Approximate values: calculated results with some random noise added.

Modelling I41/amd YPO4(110) on Fm-3m BaSe(100) with approximate r2SCAN+rVV10 with HSE06 band edges, one finds that the valence band offset (film relative to the substrate) is -3.4 eV.
With the approximate r2SCAN+rVV10 with HSE06 band edges functional, the valence band offset (film relative to the substrate) for RuSb2(110) grown on ZnSe(110) works out to 0.8 eV.
With approximate r2SCAN+rVV10 with HSE06 band edges, the valence band offset (film relative to the substrate) for P63/mmc MoTe2(0001) on I41/amd YVO4(100) is 3.7 eV.
The approximate r2SCAN+rVV10 with HSE06 band edges valence band offset (film relative to the substrate) for trigonal GeO2(10-11) grown on La2SiO5(100) is about -1.9 eV.
According to approximate r2SCAN+rVV10 with HSE06 band edges, the valence band offset (film relative to the substrate) for Bi2In4S9(001) grown on GaSb(110) equals -1.95 eV.
Within approximate r2SCAN+rVV10 with HSE06 band edges, the valence band offset (film relative to the substrate) for cubic ZrO2(111) grown on WS2(0001) comes to -1.99 eV.
Approximate r2SCAN+rVV10 with HSE06 band edges puts the valence band offset (film relative to the substrate) for SrTe(100) grown on SrMoO4(001) at about 4.43 eV.
Estimated valence band offset (film relative to the substrate) for I4/mmm Sr4P2O(001) on Pnma SrY2O4(001) (approximate r2SCAN+rVV10 with HSE06 band edges): 2.67 eV.
Applied to SrHfO3(001) grown on HgCdTe2(100) [zincblende (110)], approximate r2SCAN+rVV10 with HSE06 band edges gives the valence band offset (film relative to the substrate) as -3.30 eV.
When P63/m Si3N4(0001) on Pnma Cd2GeAs4(100) is treated with approximate r2SCAN+rVV10 with HSE06 band edges, the valence band offset (film relative to the substrate) is -1.43 eV.
The approximate r2SCAN+rVV10 with HSE06 band edges number for the valence band offset (film relative to the substrate) of MgTe(11-20) grown on Ba3GeO(010) is -2.77 eV.
The short answer is that the approximate r2SCAN+rVV10 with HSE06 band edges valence band offset (film relative to the substrate) for monoclinic Al2O3(100) grown on PrScO3(101) (remark: 4f levels left out) is about -0.77 eV.
The approximate r2SCAN+rVV10 with HSE06 band edges value of the valence band offset (film relative to the substrate) for ZnSe(111)A grown on CaZn2As2(0001) is -1.09 eV.
Going by approximate r2SCAN+rVV10 with HSE06 band edges, the valence band offset (film relative to the substrate) for Pn-3m Ag2O(110) on Pbam PbZrO3(100) should be about 0.19 eV.
This section concerns GaP(110) grown on ZnTe(110), whose valence band offset (film relative to the substrate) in approximate r2SCAN+rVV10 with HSE06 band edges is about 0.32 eV.
For La2Si2O7(001) grown on MgF2(101), the valence band offset (film relative to the substrate) at the approximate r2SCAN+rVV10 with HSE06 band edges level of theory is 2.61 eV.
